Approximate values from a learned model for real and hypothetical materials (not calculations):

With ML-r2SCAN meta-GGA, we obtain for Y<sub>12</sub>Sc<sub>4</sub>Ag<sub>3</sub>Ge<sub>4</sub>Ru (P3m1, no. 156) an intraband plasma frequency of 1.4 eV.
Calculations on Yb<sub>3</sub>CoSn<sub>2</sub>W<sub>62</sub> (C2/m, no. 12) with ML-r2SCAN meta-GGA yield an intraband plasma frequency of 3.2 eV.